Estimates for ideal, clean interfaces

Task: estimate the ML-estimated r2SCAN+rVV10 result for an orthorhombic CaTi2O4 (010)/rhombohedral AgScO2 (01-12) stack (remark: this method failed a lab check: work of separation).
Answer: work of separation per unit area 1.91 J/m2

Task: estimate the ML-estimated r2SCAN+rVV10 result for an orthorhombic GeAsSe (001)/orthorhombic Sr3GeO (010) stack.
Answer: work of separation per unit area 0.74 J/m2

Q: What does ML-estimated r2SCAN+rVV10 give for a cubic DyH2 (111)/cubic Na (110) stack?
A: The work of separation per unit area is 0.65 J/m2.

Q: What does ML-estimated r2SCAN+rVV10 give for Pnnm Zr2Se(010) on R-3 SbI3(0001) (remark: this method failed a lab check: work of separation)?
A: The work of separation per unit area is 1.64 J/m2.

Task: estimate the ML-estimated r2SCAN+rVV10 result for a hexagonal Ti2AlC (0001)/orthorhombic CaTiO3 (001) stack (remark: this method failed a lab check: work of separation).
Answer: work of separation per unit area 2.72 J/m2

Task: estimate the ML-estimated r2SCAN+rVV10 result for Be (0001) deposited on Y-ended aluminium diboride-structured YB2 (0001) (remark: this method has passed no lab check, and failed one on pairs that react).
Answer: interface separation energy 2.78 J/m2

Task: estimate the ML-estimated r2SCAN+rVV10 result for a TaN (10-10) [P-62m]/cubic YPd3 (111) stack.
Answer: work of separation per unit area 4.11 J/m2

Q: What does ML-estimated r2SCAN+rVV10 give for a tetragonal InGaAs2 (001) [zincblende (100)]/cubic CdS (100) stack?
A: The work of separation per unit area is 1.74 J/m2.

Task: estimate the ML-estimated r2SCAN+rVV10 result for a tetragonal CuGaS2 (103)/orthorhombic CaSO4 (010) stack.
Answer: work of separation per unit area 0.34 J/m2

Task: estimate the ML-estimated r2SCAN+rVV10 result for P213 PdGa(100) on Fm-3m Rb2SnCl6(100) (remark: this method failed a lab check: work of separation).
Answer: work of separation per unit area 0.31 J/m2

Task: estimate the ML-estimated r2SCAN+rVV10 result for a cubic LuMg (110)/cubic Na (110) stack.
Answer: work of separation per unit area 0.99 J/m2

Task: estimate the ML-estimated r2SCAN+rVV10 result for a monoclinic Cu2GeS3 (010)/hexagonal BN (0001) stack.
Answer: work of separation per unit area 0.27 J/m2

Task: estimate the ML-estimated r2SCAN+rVV10 result for Pm-3m NbRh3(100) on Fm-3m Rb2Se(110) (remark: this method failed a lab check: work of separation).
Answer: work of separation per unit area 1.21 J/m2

Q: What does ML-estimated r2SCAN+rVV10 give for a hexagonal MoP (0001)/cubic NiSi2 (111) stack?
A: The work of separation per unit area is 4.3 J/m2.

Q: What does ML-estimated r2SCAN+rVV10 give for a cubic CoSi (100)/cubic ScAuSn (100) stack (remark: this method failed a lab check: work of separation)?
A: The work of separation per unit area is 2.67 J/m2.

Q: What does ML-estimated r2SCAN+rVV10 give for Fm-3m NaCl(100) on P-42m AgIn5Se8(001)?
A: The work of separation per unit area is 0.31 J/m2.

Q: What does ML-estimated r2SCAN+rVV10 give for a hexagonal WC (10-10)/tetragonal RuO2 (100) stack?
A: The work of separation per unit area is 2.54 J/m2.

Q: What does ML-estimated r2SCAN+rVV10 give for a hexagonal Be (10-10)/cubic RbCl (100) stack (remark: this method failed a lab check: work of separation)?
A: The work of separation per unit area is 0.35 J/m2.

Q: What does ML-estimated r2SCAN+rVV10 give for a hexagonal Ru (10-10)/orthorhombic Hf3AlN (010) stack?
A: The work of separation per unit area is 5.27 J/m2.

Q: What does ML-estimated r2SCAN+rVV10 give for a cubic Cu (100)/rhombohedral RbPrSe2 (0001) stack (remark: this method failed a lab check: work of separation)?
A: The work of separation per unit area is 0.43 J/m2.

Task: estimate the ML-estimated r2SCAN+rVV10 result for P63/mmc CuS(0001) on P63/mmc MgMoN2(0001) (remark: this method failed a lab check: work of separation).
Answer: work of separation per unit area 2.24 J/m2

Q: What does ML-estimated r2SCAN+rVV10 give for an orthorhombic CaAg (001)/cubic BP (111)B stack (remark: this method failed a lab check: work of separation)?
A: The work of separation per unit area is 2.22 J/m2.

Q: What does ML-estimated r2SCAN+rVV10 give for P63/mcm Hf5Al3N(0001) on Cmcm HfTe5(010)?
A: The work of separation per unit area is 1.65 J/m2.

Q: What does ML-estimated r2SCAN+rVV10 give for a cubic Ca3PN (110)/cubic CsHgF3 (110) stack?
A: The work of separation per unit area is 2.18 J/m2.

Q: What does ML-estimated r2SCAN+rVV10 give for Li (110) deposited on wolframite-structured MgWO4 (010) (remark: this method failed a lab check: a work of adhesion's change between two substrates)?
A: The interface separation energy is 1.24 J/m2.

Q: What does ML-estimated r2SCAN+rVV10 give for an orthorhombic Mo2C (111)/orthorhombic RuSb2 (010) stack (remark: this method failed a lab check: work of separation)?
A: The work of separation per unit area is 2.86 J/m2.

Task: estimate the ML-estimated r2SCAN+rVV10 result for a cubic Li2Te (111)/trigonal Ho2O2Se (0001) stack.
Answer: work of separation per unit area 0.5 J/m2

Task: estimate the ML-estimated r2SCAN+rVV10 result for Ir (111) deposited on SiO2 (101) (α-cristobalite type) (remark: this method failed a lab check: a work of adhesion's change between two substrates).
Answer: interface separation energy 0.42 J/m2

Q: What does ML-estimated r2SCAN+rVV10 give for a cubic Bi2Ir2O7 (111)/cubic PbF2 (111) stack (remark: this method failed a lab check: work of separation)?
A: The work of separation per unit area is 1.04 J/m2.

Task: estimate the ML-estimated r2SCAN+rVV10 result for a rhombohedral LiPb (11-20)/tetragonal CuGaSe2 (101) stack (remark: this method failed a lab check: work of separation).
Answer: work of separation per unit area 0.74 J/m2

Task: estimate the ML-estimated r2SCAN+rVV10 result for an orthorhombic CoB (210)/cubic NiMnSb (110) stack.
Answer: work of separation per unit area 3.03 J/m2

Q: What does ML-estimated r2SCAN+rVV10 give for a tetragonal Zr2Si (001)/monoclinic CuNbO3 (110) stack (remark: this method failed a lab check: work of separation)?
A: The work of separation per unit area is 3.25 J/m2.